Surrogate-model predictions

[estimated r²SCAN+rVV10] BiAlO3(11-20) [R3c]/calcium stannate (100) [Pnma]: ideal work of separation (W_sep) = 2.96 J m-2
[estimated r²SCAN+rVV10] potassium lanthanum sulfide (10-14) [R-3m]/zirconium trisulfide (001) [P2_1/m]: ideal work of separation (W_sep) = 0.36 J m-2
[estimated r²SCAN+rVV10] zirconium(0001) [P6_3/mmc]/magnesium aluminate (111) [Fd-3m] (remark: this method failed a lab check: work of separation): ideal work of separation (W_sep) = 2.84 J m-2
[estimated r²SCAN+rVV10] cobalt aluminide (110) [Pm-3m]/beryllium telluride (110) [F-43m] (remark: this method failed a lab check: work of separation): ideal work of separation (W_sep) = 1.41 J m-2